A fitted model's guesses for possibly hypothetical materials (not first-principles results)

Ca$_{3}$N$_{2}$Sn$_{2}$ [I4/mmm]; ML-r2SCAN meta-GGA; single-crystal elastic constant C11: 126 GPa
In2PrZr2Se6 [C2/m, no. 12]; ML-r2SCAN+rVV10; single-crystal elastic constant C11: 69 GPa
Sr3Ga2MnO9 [P4/mmm]; ML-r2SCAN+U; single-crystal elastic constant C11: 298 GPa
CoGe$_{2}$Y [Cmcm]; ML-r2SCAN meta-GGA; single-crystal elastic constant C11: 171 GPa
CaO$_{6}$PtTe [C2/c]; ML-r2SCAN meta-GGA; single-crystal elastic constant C11: 254 GPa
CuInY$_{6}$ [Fm-3m]; ML-r2SCAN meta-GGA; single-crystal elastic constant C11: 79 GPa
CoCuO$_{8}$S$_{2}$ [P2$_{1}$/c]; ML-r2SCAN+U+rVV10; single-crystal elastic constant C11: 123 GPa
C$_{5}$Hf$_{4}$Y [P4/mmm]; ML-r2SCAN meta-GGA; single-crystal elastic constant C11: 453 GPa
Ca$_{3}$Fe$_{8}$Sn$_{8}$Sr [C2/m]; ML-r2SCAN meta-GGA; single-crystal elastic constant C11: 118 GPa
Be$_{2}$Ru [P6$_{3}$/mmc]; ML-r2SCAN meta-GGA; single-crystal elastic constant C11: 405 GPa
Hf6Mn2Ga9P2Pt13 [P-1]; ML-r2SCAN meta-GGA; single-crystal elastic constant C11: 257 GPa
Pd3Au4Al4 [Immm]; ML-r2SCAN meta-GGA; single-crystal elastic constant C11: 202 GPa
Ag$_{2}$BaHfS$_{4}$ [I222]; ML-r2SCAN meta-GGA; single-crystal elastic constant C11: 71 GPa
Ba7RaS8 [P212121]; ML-r2SCAN meta-GGA; single-crystal elastic constant C11: 72 GPa
Cl$_{4}$Cs$_{2}$Rh [I4/mmm]; ML-r2SCAN+U+rVV10; single-crystal elastic constant C11: 41 GPa
Cd4SnF10 [I4/m]; ML-r2SCAN meta-GGA; single-crystal elastic constant C11: 148 GPa
BIr$_{2}$La$_{2}$Pd$_{4}$ [R-3m]; ML-r2SCAN meta-GGA; single-crystal elastic constant C11: 221 GPa
Mg4Rh2HfO9 [P321]; ML-r2SCAN meta-GGA; single-crystal elastic constant C11: 251 GPa
CuGa [Pm-3m]; ML-r2SCAN meta-GGA; single-crystal elastic constant C11: 130 GPa
Pd$_{2}$Rh$_{2}$SnZn$_{2}$Zr [P-3m1]; ML-r2SCAN meta-GGA; single-crystal elastic constant C11: 237 GPa
Ga2AlSn [R-3m]; ML-r2SCAN meta-GGA; single-crystal elastic constant C11: 98 GPa
Be$_{2}$O$_{6}$PtTa [C2/c]; ML-r2SCAN+U; single-crystal elastic constant C11: 318 GPa
Fe$_{6}$Ge$_{5}$Hf$_{6}$Sc$_{2}$ [P-31m]; ML-r2SCAN meta-GGA; single-crystal elastic constant C11: 231 GPa
BiHf4Nb5 [P4/mmm]; ML-r2SCAN meta-GGA; single-crystal elastic constant C11: 177 GPa
F$_{6}$Fr$_{2}$Si [Fm-3m]; ML-r2SCAN+rVV10 and r2SCAN; single-crystal elastic constant C11: 35 GPa
CaCu$_{6}$Hf$_{6}$ [Immm]; ML-r2SCAN meta-GGA; single-crystal elastic constant C11: 179 GPa
CdO$_{12}$TiV$_{4}$ [C2]; ML-r2SCAN+U; single-crystal elastic constant C11: 113 GPa
Au$_{4}$GaLa$_{2}$Si$_{3}$ [P-4m2]; ML-r2SCAN meta-GGA; single-crystal elastic constant C11: 176 GPa
Cr$_{3}$KSe$_{5}$ [C2/m]; ML-r2SCAN meta-GGA; single-crystal elastic constant C11: 87 GPa
Ga$_{4}$PdRhY$_{2}$ [Amm2]; ML-r2SCAN meta-GGA; single-crystal elastic constant C11: 150 GPa
Al$_{11}$Ca$_{3}$ [Immm]; ML-r2SCAN meta-GGA; single-crystal elastic constant C11: 108 GPa
AlLiTe$_{4}$Zn$_{2}$ [I-42m]; ML-r2SCAN+rVV10 and r2SCAN; single-crystal elastic constant C11: 59 GPa